Estimated by a model fitted to DFT

At the surrogate HSE06 level, I substituting for O next to a F_i interstitial in alpha-quartz SiO2 shows a binding energy (positive if they attract) (I_O(+1) + F_i(-1) → I_O–F_i(0)) of 2.11 eV.